crystal & space group & system & functional & remark & result \\
\hline
CuSe$_{3}$O$_{8}$ & C2/m & evaluated at temperature T = 300 K & ML-r²SCAN+U & - & isotopically pure lattice thermal conductivity 2.0 W/m·K \\
ZnLu2S4 & Pnma & - & ML-r²SCAN & - & average electron effective mass 0.6 mₑ \\
Ni$_{2}$MnSi$_{3}$(1 1 1) surface & Cmmm & - & ML-r²SCAN & - & γ$_{surf}$ 1.4 J m-2 \\
Sr$_{3}$PrMg$_{8}$V$_{8}$O$_{32}$ & P3 & - & ML-PBE0 & 4f levels left out & estimated electronic band gap 2.2 eV \\
Ca$_{2}$Ge$_{7}$S$_{11}$ & Pbcn & - & ML-r²SCAN+D4 & - & isotopically pure average lattice thermal conductivity at room temperature (r2SCAN, BTE) 1.3 W/m·K \\
Sn5PoTe4 & R3m & - & ML-HSE06 & - & ε$_{inf}$ 32 \\
Ta (100) on an AgYTe$_{2}$ (100) substrate & - & - & ML-r²SCAN+rVV10 & this method failed a lab check & interface separation energy 2.1 J m-2 \\
SbS glass (atomic ratio Sb:S = 46:54) & - & - & ML-r²SCAN+D3 & a learned potential made the glass & estimated bandgap energy with band tails omitted 1.6 eV \\
Ge–Si$_{1-x}$Ge$_{x}$ (x = 0.40625) heterointerface grown on Si$_{0.90625}$Ge$_{0.09375}$(001) & - & - & ML-HSE06 + spin-orbit coupling & this method failed a lab check & valence band offset of Ge with respect to Si$_{0.59375}$Ge$_{0.40625}$ 0.6 eV \\
Zn$_{5}$Co & Cmmm & - & ML-r²SCAN & - & estimated electronic band gap 0.0 eV \\
GaPbSeF & P4/nmm & - & ML-HSE06 & - & estimated electronic band gap 0.7 eV \\
monolayer SnO on a Ti (0001) electrode & - & - & ML-r²SCAN+rVV10 & - & unrelaxed W$_{sep}$ 1.7 J m-2 \\
DyNaSe$_{2}$ & R$\bar{3}$m & H$_{\mathrm{i}}$ defect, at the allowed chemical potentials that minimize its formation energy & ML-r²SCAN+rVV10 with HSE06 band edges & further charges may be stable & defect formation energy with E$_{F}$ halfway between the VBM and CBM 2.0 eV \\
Al$_{2}$BaSe$_{4}$ & Cccm & Se$_{\mathrm{i}}$ defect, at the allowed chemical potentials that minimize its formation energy & ML-r²SCAN+rVV10 with HSE06 band edges & further charges may be stable & defect formation energy with E$_{F}$ halfway between the VBM and CBM 0.9 eV \\
Al$_{4}$CuPtMg$_{2}$Ge$_{2}$(1 1 4) surface & I4/mmm & - & ML-PBEsol & - & γ$_{surf}$ 1.1 J m-2 \\
P$_{14}$H$_{9}$CsN$_{6}$S & Ama2 & - & ML-r²SCAN+rVV10 & - & E$_{form}$ -0.3 eV per atom \\